Values estimated by a neural network for known or invented materials (not simulated directly).

With ML-r2SCAN+rVV10, we obtain for ordered Mg₀.₅Cd₀.₅Br₂ (P4₁2₁2, #92) an estimated bandgap energy of 3.58 eV.
With ML-r2SCAN, we obtain for the lanthanum niobium vanadium oxide La₃Nb₂VO₁₂ (C2/c, #15) a shear modulus of elasticity of 42.3 GPa.
Calculations on the (1 0 1̄) facet of indium molybdenum oxide InMo₃O₆ (P2₁/m, #11) with ML-r2SCAN+rVV10 yield a vacuum work function of 4.29 eV.
With ML-r2SCAN+rVV10, we obtain for Cr2SbAsSe3S3 (P21/c) (remark: without LO-TO splitting) a top zone-centre optical mode of 361 cm-1.